Surrogate-model predictions

1. HfO2 in Pca21, Be_Hf-W_Hf complex: ML-HSE06 charge-conserving binding energy for Be_Hf(-1) + W_Hf(+2) → Be_Hf–W_Hf(+1) 0.89 eV
2. litharge-type SnO, substitutional Mo on the Sn site immediately neighbouring a single Sn vacancy: ML-estimated HSE06 binding energy for Mo_Sn(+2) + v_Sn(-2) → Mo_Sn–v_Sn(0) 1.23 eV
3. 2H-WS2 in P63/mmc, C_S-Ti_W complex: ML-estimated HSE06 charge-conserving binding energy for C_S(0) + Ti_W(-1) → C_S–Ti_W(-1) 0.2 eV
4. α-quartz GeO2 in P3121, Mg_Ge-Zr_Ge complex: ML-predicted HSE06 binding energy (positive if they attract) (Fermi level at the conduction band's bottom) 0.17 eV